Surrogate-model predictions

formula; symmetry; case; theory; result
zinc-blende ZnSe; F-43m; Cr_i-Mn_i pair; ML-HSE06; stabilization energy of the pair in Cr_i(+1) + Mn_i(+1) → Cr_i–Mn_i(+2) 0.16 eV
wurtzite GaN; P63mc; substitutional S on the N sublattice paired with an Y_Ga substitution; ML-estimated HSE06; pair binding energy for a Fermi level at the valence band's top -0.15 eV
HfZrO4; Pc; P occupying one Hf site and C occupying one O site side by side, an ordered alloy; ML-HSE06; neutral binding energy 3.43 eV
monoclinic ZrO2; -; nearest-neighbor pair of a F_i interstitial and a W_Zr substitution; ML-predicted HSE06; E_B (neutral) 2.6 eV
wurtzite AlN; P63mc; In in place of one Al atom next to an extra, interstitial C atom; ML-HSE06; binding energy of the pair in charge state -2 0.27 eV
HfO2; Pca21; Ti_Hf substitution next to an extra, interstitial H atom; ML-predicted HSE06; complex binding energy, Ti_Hf(-2) + H_i(-1) → Ti_Hf–H_i(-3) -0.02 eV
hexagonal La2O3; -; As on the O sublattice adjacent to a single F atom replacing O; estimated HSE06; binding energy associated with As_O(+7) + F_O(+1) → As_O–F_O(+8) -0.77 eV
silicon; -; one Cr atom in an interstitial position paired with S occupying one Si site at nearest-neighbour distance; ML-HSE06; binding energy of the neutral pair 1.4 eV
HfSiO4; I41/amd; Re on Si's site next to a vacancy of O; ML-predicted HSE06; binding energy with pair and constituents neutral 1.68 eV
zinc-blende ZnTe; -; complex of rhenium replacing a zinc atom and selenium replacing a tellurium atom; surrogate HSE06; binding energy of the complex formed via Re_Zn(-1) + Se_Te(0) → Re_Zn–Se_Te(-1) 0.26 eV
zinc-blende InP; F-43m; As_In-P_i complex; surrogate HSE06; association energy for As_In(0) + P_i(+1) → As_In–P_i(+1) 1.61 eV
tetragonal SrTiO3; I4/mcm; nearest-neighbor pair of Li substituting for Sr and Cu in place of one Sr atom; surrogate HSE06; binding energy (positive if they attract) (between neutral defects) 0.37 eV